1. AlIn14Ga4PRu2 (space group Cmcm, orthorhombic): ML-r²SCAN B0 64 GPa
2. Ti2HfSi3 (space group Fmm2, orthorhombic), (011)-oriented surface: ML-r²SCAN r2SCAN-calculated hydrogen adsorption energy ΔE_H -0.5 eV
3. Al3Sc(111) coating on LaScO3(001): ML-r2SCAN+rVV10 with HSE06 band edges n-type Schottky barrier height 1.8 eV
4. amorphous Al-B (20 at.% B, balance Al): ML-r²SCAN (remark: a learned potential made the glass) density (d) 3.4 g/cm^3